Estimates for ideal, clean interfaces

## LaNi2(111)/ZnCN2(110) interface
surrogate r2SCAN+rVV10 results
remark: this method failed a lab check: work of separation
W_sep: 1.3 J/m^2

## Nb(111)/Pt(111) interface
surrogate r2SCAN+rVV10 results
W_sep: 5 J/m^2

## Rh2P(111)/V3Ge(111) interface
surrogate r2SCAN+rVV10 results
W_sep: 4.2 J/m^2

## Nb4N5(100)/BaHI(001) interface
surrogate r2SCAN+rVV10 results
remark: this method failed a lab check: work of separation
W_sep: 0.4 J/m^2